Compound & Space group & System & Functional & Remark & Result \\
\hline
PtWSn$_6$(111) surface & P4/mmm & - & ML-r2SCAN & - & surface energy 0.64 J/m² \\
Ba(110) deposited on LaScO$_3$(010) & - & - & ML-r2SCAN+rVV10 with HSE06 band edges & - & electron barrier 1.63 eV \\
Al$_4$B$_6$Se$_{15}$ & R3 & $\mathrm{Be_{Al}}$ center & ML-DD-RSH-CAM & further charges may be stable & transition level above valence band (0/-1) 0.78 eV \\
anti-Ruddlesden–Popper Ca$_4$Bi$_2$O & - & $\mathrm{N_{O}}$ center & an ML model of the study of a defect (r2SCAN+rVV10, against HSE06's band edges) & further charges may be stable & defect's formation energy in mid-gap, under the growth that favours it -0.43 eV \\
LiTaN2 & I-42d & - & ML-r2SCAN & - & hole mass 1.36 m_e \\
β-AlIn0.25Ga0.75O3/β-Al1.5Ga0.5O3 on β-Al1.5Ga0.5O3(−201) & - & - & an ML model of a dielectric-dependent hybrid with spin–orbit coupling & this method failed a lab check & hole barrier from the first layer into the second 0.44 eV \\
RbKDy$_2$O$_4$ & P6$_3$/mmc & - & ML-PBEsol & - & bulk modulus 86 GPa \\
BaPdAl$_2$(131) surface & Cmcm & - & ML-r2SCAN & - & work function 3.28 eV \\
a-B$_{0.35}$Si$_{0.23}$H$_{0.23}$N$_{0.19}$ (2.011 g/cm3) & - & - & ML-r2SCAN & a learned potential made the glass & static dielectric constant 9.7 \\
Y$_4$Al$_2$SiGe$_2$(001) surface & Cmcm & - & ML-r2SCAN & - & work function 3.08 eV \\
Y$_2$IrB$_3$(30$\bar{3}$1) surface & P6/mmm & - & ML-r2SCAN & - & work function 3.27 eV \\
Y$_3$NbO$_7$ & P1 & - & ML-r2SCAN & - & bulk modulus 151 GPa \\